Estimated by a model fitted to DFT

MoS2, 0 state of the interstitial O atom, bulk 2H; ML-predicted HSE06; migration enthalpy 1.43 eV
Y3Al5O12 in Ia-3d, In interstitial carrying total charge +3, garnet; ML-estimated HSE06; migration enthalpy 1.07 eV
zinc-blende ZnTe, Ge in interstitial configuration in the 0 charge state; ML-estimated HSE06; diffusion barrier 0.61 eV
β-Ga2O3, diffusing Cr interstitials with charge +1; ML-predicted r2SCAN; kinetic barrier to long-range diffusion 0.33 eV
MgO in Fm-3m, interstitial P diffusion, rock-salt, charge +5; ML-predicted HSE06; diffusion barrier 3.17 eV
GaAs, C_i [-2], zinc-blende; estimated r2SCAN; activation energy for migration 1.21 eV
TiO2, interstitial Pd atom, q = 0, anatase; ML-predicted r2SCAN; diffusion barrier 0.77 eV
LaAlO3 in R-3c, +2 state of the Be interstitial, rhombohedral; ML-estimated HSE06; migration enthalpy 1.38 eV
α-Al2O3, interstitial Sb atom [0]; estimated r2SCAN; migration barrier 1.6 eV
Si2N2O, Ag_i with charge -1, orthorhombic; ML-predicted r2SCAN; energy barrier for diffusion (excluding formation) 0.62 eV
TaN in P-6m2, Cl_Ta-V_Ta pair, WC-type; surrogate r2SCAN; kinetic barrier to long-range diffusion 3.76 eV
CdTe in F-43m, vanadium migration by the interstitial mechanism, zinc-blende, charge +2; ML-predicted r2SCAN; migration barrier 0.81 eV
fluorite CaF2, Ge substituting Ca and migrating via a Ca vacancy in the 0 charge state; ML-estimated HSE06; activation energy for migration 1.99 eV
AlN, mobile interstitial Co in the +2 charge state, wurtzite; ML-estimated HSE06; migration barrier 1.63 eV
bulk hexagonal BN, diffusing Bi interstitials, q = +1; ML-estimated r2SCAN; migration barrier 0.28 eV
Nb in Im-3m, Ru_Nb-V_Nb pair, bcc; ML-estimated r2SCAN; long-range migration barrier 1.48 eV
Sc2O3 in Ia-3, +4 state of Sn atom at an interstitial site, bixbyite; ML-HSE06; activation energy for migration 2.13 eV
WS2 in P63/mmc, diffusing Cr interstitials in the +2 charge state, bulk 2H; ML-r2SCAN; migration enthalpy 1.02 eV
In2O3 in Ia-3, arsenic migration by the interstitial mechanism, bixbyite, charge +1; estimated r2SCAN; migration enthalpy 1.24 eV
SiC, diffusing In interstitials, q = -1, 4H; ML-HSE06; migration enthalpy 2.1 eV
AlAs in F-43m, Re migration by the interstitial mechanism, zinc-blende, charge 0; estimated r2SCAN; hopping barrier for long-range diffusion 1.38 eV
ZnS in F-43m, Bi migration by the interstitial mechanism, zinc-blende, charge +3; ML-estimated HSE06; energy barrier for diffusion (excluding formation) 1.3 eV
GaN in P63mc, migration of interstitial H, wurtzite, charge -1; ML-HSE06; activation energy for migration 1.71 eV
Si in Fd-3m, La migration by the interstitial mechanism, diamond-cubic, charge +1; surrogate HSE06; long-range migration barrier 1.61 eV
HfO2, interstitial Pd atom in the 0 charge state, monoclinic; ML-estimated HSE06; energy barrier for diffusion (excluding formation) 2.32 eV
Rh in Fm-3m, Nb migration by the vacancy mechanism, fcc, on Rh's site, paired with a vacancy of Rh; ML-predicted r2SCAN; migration barrier 1.78 eV
ZrO2, Nb atom at an interstitial site with charge +2, monoclinic; ML-r2SCAN; long-range migration barrier 2.57 eV